Learned estimates of DFT results for materials that may not exist:

Compound  Functional  Remark  Electron barrier [eV]
hexagonal Ti5Si3(0001) contact on tetragonal PrOBr(001)  ML-r²SCAN+rVV10 with HSE06 band edges  this method failed a lab check; 4f levels left out  0.83
cubic LaH2(110) contact on cubic SrF2(110), fit 4  ML-r²SCAN+rVV10 with HSE06 band edges  this method failed a lab check  1.44
Fd-3m LaRu2(110) on P21/c As2Se3(010), fit 2  ML-r²SCAN+rVV10 with HSE06 band edges  this method failed a lab check  1.09
Pm-3m YPd3(111) on I-42d CuBS2(103)  ML-r²SCAN+rVV10 with HSE06 band edges  this method failed a lab check  1.40
cubic CoSi2(111) contact on cubic Ag2O(100)  ML-r²SCAN+rVV10 with HSE06 band edges  this method failed a lab check  0.09
tetragonal FePt(001) contact on rhombohedral LaAlO3(10-14)  ML-r²SCAN+rVV10 with HSE06 band edges  this method failed a lab check  1.27
cubic Fe(110) contact on monoclinic Pb2O3(10-1)  ML-r²SCAN+rVV10 with HSE06 band edges  this method failed a lab check  0.40
hexagonal AuSn(10-11) contact on cubic CdSe(110), fit 2  ML-r²SCAN+rVV10 with HSE06 band edges  this method failed a lab check  0.15